Properties predicted by machine learning

Calculations on La2AlCrO6 (R3) with ML-r2SCAN+U (remark: without LO-TO splitting) yield a highest phonon wavenumber at q = 0 (without LO–TO splitting) of 738 cm⁻¹.
With ML-r2SCAN, we obtain for Rb2UO2F4 (C2/m) (remark: without LO-TO splitting) a highest phonon wavenumber at q = 0 (without LO–TO splitting) of 932 cm⁻¹.
Calculations on SnAl4O8 (C2/m) with ML-r2SCAN (remark: without LO-TO splitting) yield a highest phonon wavenumber at q = 0 (without LO–TO splitting) of 879 cm⁻¹.
With ML-r2SCAN, we obtain for Rb2Cr3Hg2Te5O24 (P-1) (remark: without LO-TO splitting) a highest phonon wavenumber at q = 0 (without LO–TO splitting) of 826 cm⁻¹.
With ML-r2SCAN, we obtain for SrSO4 (Pnma) (remark: without LO-TO splitting) a highest phonon wavenumber at q = 0 (without LO–TO splitting) of 1210 cm⁻¹.
Calculations on Eu2Mo4O15 (P-1) with ML-r2SCAN+U (remark: without LO-TO splitting) yield a highest phonon wavenumber at q = 0 (without LO–TO splitting) of 989 cm⁻¹.
Calculations on MgSc2S4 (C2/m) with ML-HSE06 (remark: without LO-TO splitting) yield a highest phonon wavenumber at q = 0 (without LO–TO splitting) of 384 cm⁻¹.
Calculations on C2H6N4NaO4As (C2/c) with ML-r2SCAN+rVV10 (remark: without LO-TO splitting) yield a highest phonon wavenumber at q = 0 (without LO–TO splitting) of 3634 cm⁻¹.
With ML-r2SCAN+rVV10, we obtain for Li3AlSe3 (P21/m) (remark: without LO-TO splitting) a highest phonon wavenumber at q = 0 (without LO–TO splitting) of 462 cm⁻¹.
With ML-r2SCAN+rVV10, we obtain for La3AgGeSe7 (C2/c) (remark: without LO-TO splitting) a highest phonon wavenumber at q = 0 (without LO–TO splitting) of 296 cm⁻¹.
Calculations on RbNb2AsS10 (Pc) with ML-HSEsol (remark: without LO-TO splitting) yield a highest phonon wavenumber at q = 0 (without LO–TO splitting) of 542 cm⁻¹.
With ML-r2SCAN, we obtain for Mo8Cd3C7 (P-6m2) (remark: without LO-TO splitting) a highest phonon wavenumber at q = 0 (without LO–TO splitting) of 752 cm⁻¹.
Calculations on La2MgPd2 (Immm) with ML-r2SCAN (remark: without LO-TO splitting) yield a highest phonon wavenumber at q = 0 (without LO–TO splitting) of 199 cm⁻¹.
Calculations on C4H8NiN2O6 (P21/c) with ML-r2SCAN+rVV10 (remark: without LO-TO splitting) yield a highest phonon wavenumber at q = 0 (without LO–TO splitting) of 3503 cm⁻¹.
Calculations on Bi8Ga15IrO36 (P2) with ML-r2SCAN (remark: without LO-TO splitting) yield a highest phonon wavenumber at q = 0 (without LO–TO splitting) of 782 cm⁻¹.
With ML-r2SCAN, we obtain for Y4O4S3 (Cc) (remark: without LO-TO splitting) a highest phonon wavenumber at q = 0 (without LO–TO splitting) of 584 cm⁻¹.